Machine-learning estimates, not calculations

At the ML-predicted hybrid DFT (HSE06) level, Ti on In's site next to interstitial Li in InGaZnO4 [P2/m] (an ordered alloy) shows a binding energy Eb for neutral defects (positive = bound) of -0.25 eV.

At the ML-hybrid DFT (HSE06) level, a pair made of Co in an interstitial position and Na substituting for Hf in baddeleyite-type HfO2 shows a binding energy Eb for Fermi energy at mid-gap (positive = bound) of 2.23 eV.

According to ML-predicted hybrid DFT (HSE06), a pair made of a Ga monovacancy and Se substituting for O in beta-Ga2O3 has a binding energy Eb for Se_O^× + V_Ga′ -> (Se_O-V_Ga)′ (positive = bound) of 2.93 eV.

According to estimated hybrid DFT (HSE06), a pair made of Mn substituting for Al and F substituting for O in theta-Al2O3 has a binding energy Eb for neutral defects (positive = bound) of 4.12 eV.